Estimates, from a fitted model

# ML-estimated static dielectric constant; ML-estimated bulk modulus [GPa]
Ni3SeO6: 8.8 152
Cu2PdO4: 11.4 133
RbMnMo2O8: 7.6 26.7
LiNO2: 5.8 25.7
Fe3B4GaO12: 13.4 183
Sr3FeGeN4: 16.3 86
Ga0.1P0.9: 11.2 34.0
Nd2HfSiO7: 16.0 149